Formula & Theory & Dens. [g cm⁻³] \\
\hline
a-La2O3-Al2O3-TiO2 (molar ratio 55:28.4:16.5) & an ML model of a learned potential & 5.2 \\